A fitted model's guesses for real and hypothetical materials:

ML-DFT-r2SCAN run on YHfCuAs₃ in P2₁/m, no. 11 finished: hyperbolic window width = 0.000 eV
ML-DFT-r2SCAN run on NiCu5Ti2 in Pbam finished: hyperbolic window width = 0.000 eV
ML-DFT-r2SCAN run on Sc₃Mn₂Mg₃ in P-62m, no. 189 finished: hyperbolic window width = 0.000 eV
ML-DFT-r2SCAN run on Hf6N in P-31m finished: hyperbolic window width = 0.000 eV
ML-DFT-r2SCAN run on ZnTa₆Bi in Amm2, no. 38 finished: hyperbolic window width = 0.000 eV
ML-DFT-r2SCAN run on Sc₄IrInZr₂ in R-3m, no. 166 finished: hyperbolic window width = 0.000 eV
ML-DFT-r2SCAN run on Tm6Al3Fe10N5 in R-3m finished: hyperbolic window width = 0.000 eV
ML-DFT-r2SCAN run on Sr₃In₉Ga₂ in Immm, no. 71 finished: hyperbolic window width = 0.000 eV
ML-DFT-r2SCAN run on YCa₄Zn₅ in P4/mmm, no. 123 finished: hyperbolic window width = 0.000 eV
ML-DFT-r2SCAN run on GeRhAuSc in I-4m2, no. 119 finished: hyperbolic window width = 0.000 eV
ML-DFT-r2SCAN run on Sr₁₀Zn₅Pd₆Pt₄ in C2/m, no. 12 finished: hyperbolic window width = 0.000 eV
ML-DFT-r2SCAN run on VIn in Cmmm, no. 65 finished: hyperbolic window width = 0.000 eV
ML-DFT-r2SCAN run on MgZnGa in C2/m, no. 12 finished: hyperbolic window width = 0.000 eV
ML-r²SCAN+rVV10 run on AuK₆Bi₂ in P4/mmm, no. 123 finished: hyperbolic window width = 0.287 eV
ML-DFT-r2SCAN run on Si2ZrCu9 in R-3m finished: hyperbolic window width = 0.000 eV
ML-DFT-r2SCAN run on LaNi₂Al₂ in Fddd, no. 70 finished: hyperbolic window width = 0.000 eV
ML-DFT-r2SCAN run on SrCaGe₈W₈ in P4/nmm, no. 129 finished: hyperbolic window width = 0.001 eV
ML-r²SCAN+rVV10 run on SrBe2Zn2P4 in C2/m finished: hyperbolic window width = 0.036 eV
ML-DFT-r2SCAN run on Cr4NbIr3 in Pmmm finished: hyperbolic window width = 0.000 eV
ML-DFT-r2SCAN run on EuIr₂Si₂ in R3, no. 146 finished: hyperbolic window width = 0.000 eV
ML-DFT-r2SCAN run on Sc4ZrNb3N8 in P3 finished: hyperbolic window width = 0.000 eV
ML-DFT-r2SCAN run on LaMg₂Ge₂ in P-4, no. 81 finished: hyperbolic window width = 0.000 eV
ML-DFT-r2SCAN run on LaRu₂Co₃ in Cmcm, no. 63 finished: hyperbolic window width = 0.000 eV
ML-DFT-r2SCAN run on VNbSn₂ in Cmmm, no. 65 finished: hyperbolic window width = 0.000 eV